Y₇Sn₁₂Ge₆Pt₂ (space group Pm) was studied in ML-r²SCAN, where its lightness in the CIE L*a*b* color space equals 81.1.

RbAlCoBr₆ (space group P1̄) was studied in ML-r2SCAN+U+rVV10, where its energy separation to the next conduction band of the same spin equals 0.19 eV.

Ti₄AuAgO₂ (space group P6̄m2) was studied in ML-r²SCAN, where its R(650 nm) equals 56.7 %.

Within ML-r2SCAN shifted to the HSE06 gap+SOC, Bi₃ScO₆ (space group Cmc2₁) is found to have a photon energy hν at the 10 per micron onset of direct absorption of 3.45 eV.

The (010) surface of NiV₂O₆ (space group Pbcn) was studied in ML-r2SCAN+U, where its occupied surface-state energy relative to the VBM equals 0.177 eV.

Within ML-r²SCAN, Zn₅CuBiRh₃ (space group P4/mmm) is found to have a Poisson's ratio ν of 0.349.

La₅Ni₂Au (space group I4/mcm) was studied in ML-r²SCAN, where its cohesive energy (E_coh) equals 4.42 eV/atom.

Tb₂Ni₂GeO₇ (space group P4̄2₁m) was studied in ML-r²SCAN, where its effective mass of holes in the c direction equals 7.8 m_0.

Within ML-r2SCAN+rVV10 and r2SCAN, Ca₂MgSbAs (space group Cmc2₁) is found to have a maximum thickness-shear electromechanical coupling coefficient k² of 2.1 %.

Within ML-r²SCAN, HfMo₃O₈ (space group Cm) is found to have a crystal density of 6.89 g cm⁻³.

Pt₂SnSb₂ (space group P2₁/m) was studied in ML-r2SCAN+rVV10, where its crystal density equals 11.3 g cm⁻³.

Within ML-r²SCAN, Sr5Re3O15Br (space group C2) is found to have a second-order elastic constant C44 of 22.2 GPa.

Within ML-r²SCAN, CaTa₂Ti₂Ga₅Au₂ (space group Cmc2₁) is found to have an imaginary part of the interband dielectric function at 3 eV of 14.8.

ZrBeSb (space group P6̄m2) was studied in ML-r²SCAN, where its R(650 nm) equals 45.9 %.

Within ML-DD-r2SCANH with spin-orbit coupling, Ag₂MgCTeSe₃ (space group Cm) is found to have a DD-r2SCANH minimum direct gap minus fundamental gap of 0.054 eV.

Within ML-r²SCAN, CrHRh₃ (space group P4₂/m) is found to have an energetic preference for ferromagnetism over the lowest-lying alternative ordering of -68 meV per magnetic atom.

Mo3ZrO (space group P4/mmm) was studied in ML-r²SCAN, where its absolute value of the spin polarization at E_F equals 1.7 %.

Within ML-r²SCAN, ordered Hf₁.₅Ti₀.₅OSb (space group P3m1) is found to have a R(633 nm) of 53.8 %.

V₃Ir₂B₆ (space group Cmmm) was studied in ML-r²SCAN, where its bulk modulus equals 294 GPa.

MnTeSe (space group P3m1) was studied in ML-r2SCAN+rVV10, where its DOS at the Fermi level (SOC included) equals 0.368 per eV per atom.

Within ML-r²SCAN, La₂Cu₄GaAs₃ (space group P4̄m2) is found to have an ω_p,min of 2.16 eV.

Within ML-r²SCAN, C₁₀H₅F₄MnO₂ (space group P1̄) is found to have a r²SCAN energy gap without spin-orbit interaction of 3.52 eV.

Within ML-r²SCAN, Th4ZrAl5 (space group P4/mmm) is found to have a smallest principal Drude plasma energy ħω_p of 2.62 eV.

Within ML-r²SCAN, LiAlP₂Se₅S₇ (space group P2₁) is found to have an elastic modulus of 18.2 GPa.